Surrogate-model predictions for materials that may not exist.

[ML-r2SCAN meta-GGA] BNa3O8V2 in P-3m1, neutral oxygen vacancy defect, O-rich growth conditions: E_form = 4.75 eV
[ML-DFT (PBEsol)] AsO4Pt in Cmmm: bulk modulus B = 212 GPa